Machine-learning estimates, not calculations

| formula | case | functional | remark | (3+/+) defect level above the top of the valence band [eV] |
|---|---|---|---|---|
| monoclinic hafnium dioxide | Te–H defect pair (Te_{O}–H_{i}) | ML-predicted HSE06 hybrid DFT | shallow levels aren't counted | 1.81 |